Rough figures, taken from calculations and perturbed at random

monoclinic HfO2 in P21/c, single Ca atom replacing Hf with Nb on the Hf sublattice as its nearest neighbour by approximate HSE06 => -1/-2 ionization level above the VBM 4.4 eV
beta-Si3N4 in P63/m, one C atom in place of a host Si atom directly beside a vacant N site by approximate HSE06 (remark: C_Si–v_N(-3) can rearrange into a lower defect; C_Si–v_N can rearrange into a lower defect) => transition level above valence band (-2/-3) 4.35 eV
zircon (ZrSiO4), single La atom replacing Zr in the first coordination shell of substitutional N on the O site by approximate HSE06 => complex binding energy for total charge +1 0.89 eV
rhombohedral LaAlO3, 1NN complex of one Ca atom in place of a host La atom with a single Ca atom replacing La by approximate HSE06 => complex binding energy, Ca_La(0) + Ca_La(+1) → Ca_La–Ca_La(+1) 0.24 eV
SiGe, ordered as zinc blende (the real alloy is random), C_Si-V_Si pair by approximate HSE06 (remark: C_Si–v_Si(0) can rearrange into a lower defect; C_Si–v_Si can rearrange into a lower defect) => ε(0/-1) − E_V 0.3 eV
tetragonal SrTiO3 in I4/mcm, single Nb atom replacing Ti in the first coordination shell of one Na atom in place of a host Sr atom by approximate HSE06 (remark: sensitive to the host's soft mode; the perfect host can distort, which the reference lacks) => binding energy of the neutral pair 3.02 eV
wurtzite AlN, Be substituting for Al paired with the Al vacancy by approximate HSE06 (remark: Be_Al–v_Al can rearrange into a lower defect; v_Al can rearrange into a lower defect) => binding energy (positive if they attract) (Be_Al(0) + v_Al(0) → Be_Al–v_Al(0)) 0.73 eV
bixbyite Sc2O3, interstitial H by approximate HSE06 => +1/-1 level below the conduction band minimum 2.05 eV
α-Al2O3 in R-3c, complex of C on the Al site and N at an O site by approximate HSE06 (remark: C_Al–N_O(-4) has rearranged away from the named sites; C_Al–N_O(-4) may not be converged; the host may rearrange around C_Al–N_O(-4); the host may rearrange around C_Al(-3)) => binding energy of the pair in charge state -4 -0.04 eV
α-quartz SiO2, P_Si-V_O complex by approximate HSE06 (remark: P_Si–v_O(-3) is lower with its parts further apart; P_Si–v_O(-3) may not be converged; at or just beyond a band edge in HSE06) => thermodynamic charge transition level (-1/-3) from the valence band 8.02 eV
diamond cubic Si, Au-on-Si substitution and Sb occupying one Si site side by side by approximate HSE06 (remark: at or just beyond a band edge in HSE06) => transition level above valence band (-1/-2) 1.23 eV
beta-Ga2O3 in C2/m, C occupying one O site adjacent to C occupying one O site by approximate HSE06 (remark: C_O–C_O(+6) may not be converged; the host may rearrange around C_O–C_O(+6); the host may rearrange around C_O(+2)) => fixed-charge binding energy for C_O(+2) + C_O(+4) → C_O–C_O(+6) -1.15 eV
MoS2, mobile interstitial Br, q = -1, bulk 2H by approximate r2SCAN (remark: r2SCAN's barrier changed by -0.31 eV from the smaller supercell to the larger, so it may not be converged in the cell's size) => hopping barrier for long-range diffusion (within the (0 0 1) plane) 1.35 eV
zinc-blende GaAs, substitutional N on the As site immediately neighbouring a vacant Ga site by approximate HSE06 (remark: v_Ga can rearrange into a lower defect) => binding energy for N_As(0) + v_Ga(-3) → N_As–v_Ga(-3) 1.06 eV
monoclinic ZrO2, Cl substituting for O next to Hf substituting for Zr by approximate HSE06 => complex binding energy, Cl_O(0) + Hf_Zr(0) → Cl_O–Hf_Zr(0) -0.04 eV
rhombohedral YOF, +1 state of the Li interstitial by approximate HSE06 (remark: The lowest form's or the saddle's largest moves, in the smaller cell and then in HSE06, add up to over 0.8 Å, so HSE06's value is less sure) => migration enthalpy (within the (0 0 1) plane) 1.44 eV
bulk 2H-WS2, O-on-S substitution with Mo at a site normally held by W as its nearest neighbour by approximate HSE06 => fixed-charge binding energy for Mo_W(0) + O_S(0) → Mo_W–O_S(0) -0.2 eV
wurtzite GaN, Fe_Ga-Ga_i pair by approximate HSE06 (remark: Fe_Ga–Ga_i(+3) has rearranged away from the named sites; Fe_Ga–Ga_i(+2) has rearranged away from the named sites) => position of the +3/+2 level above the VBM 0.2 eV
TiO2 in P42/mnm, B interstitial [+3], rutile by approximate r2SCAN => hopping barrier for long-range diffusion (along [0 0 1]) 0.44 eV
cubic BN, diffusing F interstitials in charge state +1 by approximate HSE06 (remark: r2SCAN's barrier changed by +0.38 eV from the smaller supercell to the larger, so it may not be converged in the cell's size) => migration enthalpy (in all three dimensions) 2.47 eV
ZnS in F-43m, Ti_int [+2], zinc-blende, unpaired electrons: 2 by approximate r2SCAN => kinetic barrier to long-range diffusion (in all three dimensions) 1.3 eV
4H-SiC in P63mc, Al substituting for Si immediately neighbouring a single C interstitial by approximate HSE06 => +1/0 thermodynamic level below the CBM 1.7 eV
Cu2O, F atom at an interstitial site in the -1 charge state, cuprite by approximate r2SCAN (remark: The lowest form's or the saddle's largest moves, in the smaller cell and then in HSE06, add up to over 0.8 Å, so HSE06's value is less sure) => hopping barrier for long-range diffusion (in all three dimensions) 0.08 eV
zircon-type HfSiO4, Si_Hf-V_Hf pair by approximate HSE06 (remark: the host may rearrange around Si_Hf–v_Hf(+3); the host may rearrange around Si_Hf–v_Hf(+2)) => position of the +3/+2 level above the VBM 0.38 eV